Estimates, from a fitted model

ML-estimated lattice constant c [ångströms]
Y0.8Zr0.2 (P63/mmc) is 8.42
OI2 (P-3m1) is 5.95
hexagonal Ti2Al (P6_3/mmc, No. 194) is 5.49
trigonal Ba3Mn3TeV2O14 (P321, No. 150) is 7.26
tetragonal SrSi1.05Ag2.95 (I4/mmm, No. 139) is 7.72
Y2O2Se (P-3m1) is 6.76
rhombohedral NdV4NiGe2 (R-3m, No. 166) is 11.32
PrGaSb2 (I41/amd) is 9.09
hexagonal Al2Ba7Lu6O19 (P6_3/mmc, No. 194) is 18.93
tetragonal CaSnF4 (P4/nmm, No. 129) is 10.28
tetragonal Eu2ZnSi2O7 (P-42_1m, No. 113) is 5.69
hexagonal Zr0.2Sn0.8Se0.9 (P-6m2, No. 187) is 12.07
rhombohedral CaCd(CF3)2 (R-3, No. 148) is 17.80
LuRh3Al7 (R-3c) is 11.56
tetragonal LaAg2B2 (I4/mmm, No. 139) is 9.83
S2PbO8 (P31m) is 8.85
rhombohedral GdFe3Bi3.94La0.06O12 (R32, No. 155) is 12.29
DyClS (R-3m) is 25.44
CeSnZn (P63mc) is 8.01
hexagonal ZnAlPt (P-62m, No. 189) is 4.144
tetragonal Cs8N2O (I4_1md, No. 109) is 10.43
hexagonal Ta0.47Mo0.53B2 (P6/mmm, No. 191) is 4.069